Calculated results with some random noise added

At the approximate r²SCAN level, vacancy-mediated Ru diffusion on the Au sublattice in Au shows a migration barrier for 3D diffusion of 0.76 eV.

At the approximate HSE level, a C-on-Si antisite defect next to S on the C site ($\mathrm{C_{Si}}$–$\mathrm{S_{C}}$) in 4H-SiC in P6$_{3}$mc (remark: C_Si–S_C can rearrange into a lower defect) shows an E$_{bind}$ (positive = bound) for $\mathrm{C_{Si}}$ (q = 0) + $\mathrm{S_{C}}$ (q = +1) → ($\mathrm{C_{Si}}$-$\mathrm{S_{C}}$) (q = +1) of 2.1 eV.

At the approximate HSE level, a Hf vacancy next to H in an interstitial position ($\mathrm{V_{Hf}}$–$\mathrm{H_{i}}$) in monoclinic HfO$_{2}$ (remark: v_Hf(-4) may not be converged) shows an E$_{bind}$ (positive = bound) for $\mathrm{V_{Hf}}$ (q = -4) + $\mathrm{H_{i}}$ (q = +1) → ($\mathrm{V_{Hf}}$-$\mathrm{H_{i}}$) (q = -3) of 2.23 eV.

According to approximate HSE, Ca on the Ga site next to Fe on the Ga site ($\mathrm{Ca_{Ga}}$–$\mathrm{Fe_{Ga}}$) in beta-Ga$_{2}$O$_{3}$ has an E$_{bind}$ (positive = bound) for E$_{F}$ at the CBM of -0.13 eV.

According to approximate HSE, La on the Hf site next to Y on the Hf site ($\mathrm{La_{Hf}}$–$\mathrm{Y_{Hf}}$) in HfZrO$_{4}$ in Pc (ordered alloy phase) has an E$_{bind}$ (positive = bound) for $\mathrm{La_{Hf}}$ (q = -1) + $\mathrm{Y_{Hf}}$ (q = -1) → ($\mathrm{La_{Hf}}$-$\mathrm{Y_{Hf}}$) (q = -2) of -0.34 eV.

According to approximate HSE, a B-on-N antisite defect next to Si on the B site ($\mathrm{B_{N}}$–$\mathrm{Si_{B}}$) in h-BN (remark: B_N–Si_B(-3) may not be converged) has a (1-/3-) defect level above the top of the valence band of 5.25 eV.

According to approximate HSE, C on the O site next to Sc on the Zr site ($\mathrm{C_{O}}$–$\mathrm{Sc_{Zr}}$) in monoclinic ZrO$_{2}$ (remark: C_O–Sc_Zr(+3) has rearranged away from the named sites; the host may rearrange around C_O(+4)) has an E$_{bind}$ (positive = bound) for $\mathrm{C_{O}}$ (q = +4) + $\mathrm{Sc_{Zr}}$ (q = -1) → ($\mathrm{C_{O}}$-$\mathrm{Sc_{Zr}}$) (q = +3) of 1.61 eV.

At the approximate r²SCAN level, O migration by the interstitial mechanism in GaN in P63mc (wurtzite, charge 0) shows a migration energy in the (0 0 1) plane of 2.07 eV.

According to approximate HSE, B on Si's site next to Hf on Si's site in beta-Si3N4 in P63/m has an E$_{bind}$ (positive = bound) for $\mathrm{B_{Si}}$ (q = 0) + $\mathrm{Hf_{Si}}$ (q = 0) → ($\mathrm{B_{Si}}$-$\mathrm{Hf_{Si}}$) (q = 0) of 0.39 eV.

According to approximate HSE, Mg on the Al site next to Si on the Al site ($\mathrm{Mg_{Al}}$–$\mathrm{Si_{Al}}$) in θ-Al$_{2}$O$_{3}$ has a (0/2-) defect level above the top of the valence band of 6.48 eV.

At the approximate HSE level, a substitutional Au dopant next to a substitutional Bi dopant ($\mathrm{Au_{Si}}$–$\mathrm{Bi_{Si}}$) in Si (remark: at or just beyond a band edge in HSE06) shows a (1-/2-) defect level above the top of the valence band of 0.9 eV.

At the approximate HSE level, N on the Se site next to a Se vacancy ($\mathrm{N_{Se}}$–$\mathrm{V_{Se}}$) in 2H-WSe$_{2}$ (remark: N_Se–v_Se(-2) has its parts in two layers) shows a (1-/2-) defect level above the top of the valence band of 1.38 eV.